These calculated values have been blurred a little, so none is exact

Crystal, Symmetry, System, Method, Remark, Binding energy Eb (positive = bound) for Si_Hf (q = -2) + Ti_Hf (q = -1) -> (Si_Hf-Ti_Hf) (q = -3) [eV]
monoclinic HfO2, P21/c, Si on Hf's site next to Ti on Hf's site, approximate HSE, some electrons of Si_Hf–Ti_Hf(-3) may be the host's own; some electrons of Si_Hf(-2) may be the host's own, -0.53